ML-DFT (r2SCAN) predicts that the a-Al₂O₃/Al₃Mo interface (remark: a learned potential made the glass; this method failed a lab check) has an effective work function of 3.74 eV.